## CaZn<sub>15</sub>S<sub>16</sub> [#6]
ML-DFT-r2SCAN results
estimated energy gap: 2.69 eV

## Nb<sub>3</sub>Cu<sub>3</sub>SiPt<sub>3</sub> [#8]
ML-DFT-r2SCAN results
estimated energy gap: 0.00 eV